# Approximate values from a learned model for known or invented materials (not calculations)

ML-DFT-r2SCAN gives the amorphous SiO₂/HfO₂ interface modified by an oxide layer of 50 at.% Tm and 50 at.% Ge on a cation basis (remark: a learned potential made the glass; this method failed a lab check; the HfO2 is largely crystalline) a threshold shift of -0.129 V.

ML-r²SCAN+rVV10 with HSE06 band edges predicts that bismuth (0001) on lithium carbonate (001) has an electron barrier of 3.75 eV.

ML-r²SCAN+rVV10 with HSE06 band edges gives iron (110) on sodium oxide (110) an electron barrier of 0.28 eV.

ML-DFT-r2SCAN predicts that Hf3Co [Cmcm] has a shear modulus of 41.7 GPa.